{"compound": "AuScN2", "space_group": "Pna2_1, orthorhombic", "system": "(110) face", "method": "ML-r2SCAN", "E_surf [J/m^2]": 1.09}
{"compound": "cubic Na2S (110)/cubic ZnGa2O4 (110)", "method": "ML-r²SCAN+rVV10 with HSE06 band edges", "barrier height for holes going from Na2S to ZnGa2O4 [eV]": 1.39}
{"compound": "HgSr2As2", "space_group": "Cmc2_1, orthorhombic", "method": "ML-r2SCAN", "κ_L (avg., isotopically pure, 300 K, r2SCAN-BTE) [W/(m K)]": 1.05}
{"compound": "Tl8Ga12SiGe3Te4", "space_group": "P21/c", "method": "ML-r²SCAN and r²SCAN+rVV10", "low-frequency dielectric constant": 29.4}
{"compound": "1L arsenene supported on Ag (111)", "method": "ML-r²SCAN+rVV10", "unrelaxed work of separation W_sep [J/m^2]": 0.83}
{"compound": "CdIn2GeP4", "space_group": "Pmn21", "system": "(110) surface", "method": "ML-r²SCAN+rVV10", "E_surf [J/m^2]": 0.72}
{"compound": "LaCu13", "space_group": "Fm-3c", "system": "(100) surface", "method": "ML-r2SCAN", "work function [eV]": 3.77}
{"compound": "LuGaO3", "space_group": "P63/mmc", "method": "ML-r2SCAN", "high-frequency dielectric constant ε_∞": 3.94}
{"compound": "AlBa3N3", "space_group": "P2_1/c, monoclinic", "system": "(30-2) face", "method": "ML-r²SCAN+rVV10", "ionization potential (IP) [eV]": 1.66}
{"compound": "a-Si–Ge–B–O–N (28.1 at.% Si, 4.3 at.% Ge, 3.2 at.% B, 54.1 at.% O and 10.3 at.% N)", "method": "ML-r2SCAN", "remark": "a learned potential made the glass", "DC dielectric constant": 4.59}
{"compound": "BeSiSb2", "space_group": "Pna2_1, orthorhombic", "system": "pair of Be_Si and Si_Be antisite defects, charge: 0", "method": "ML-r²SCAN+rVV10", "antisite pair formation energy (nearby sites) [eV]": 0.78}
{"compound": "TiRuTeO6", "space_group": "P-31c, trigonal", "system": "neutral missing Ti atom, Ti-rich", "method": "ML-r2SCAN", "formation energy [eV]": 8.39}
{"compound": "K6Gd2Ga3BO12", "space_group": "Pnnm", "method": "ML-r2SCAN", "remark": "without LO-TO splitting", "highest-frequency Γ mode without LO–TO splitting [cm-1]": 1012}
{"compound": "a-HfO2/Tl3Sr interface, interfacial oxygen 4.5 nm⁻²", "method": "ML-r2SCAN", "remark": "a learned potential made the glass", "unrelaxed work of separation [J/m^2]": 2.76}
{"compound": "Pd (001)–GeO2 (101) (rutile structure) interface", "method": "ML-r²SCAN+rVV10 with HSE06 band edges", "n-type SBH [eV]": 1.02}
{"compound": "BaSrNb5V5", "space_group": "P6/mmm", "method": "ML-PBEsol with spin–orbit coupling", "intrinsic resistivity at 300 K [micro-ohm cm]": 99}